Surrogate-model predictions

Formula; Functional; Remark; Interface separation energy [J m-2]
P-6m2 WC(10-10) on a R-3m TlBiS2(01-12) substrate; estimated r²SCAN+rVV10; this method failed a lab check: work of separation; 1.07
Fm-3m Au(100) on a P2/c MgWO4(110) substrate; estimated r²SCAN+rVV10; this method failed a lab check: work of separation; 0.48
Pnma Co2Si(101) on P21/m Ir4Si5(001); estimated r²SCAN+rVV10; -; 4.55
Pnnm Zr2Se(100) on a P-3m1 PdTe2(0001) substrate; estimated r²SCAN+rVV10; -; 1.5